Surrogate-model predictions for possibly hypothetical materials (not calculations):

orthorhombic Ca1 Ni1 O2 (Pna2_1, orthorhombic) / ML-DFT (r2SCAN) / hole mass parallel to the c-axis 4 m_0
rhombohedral Bi2 O12 Se3 (R-3, rhombohedral) / ML-DFT (r2SCAN) / hole mass parallel to the c-axis 6 m_0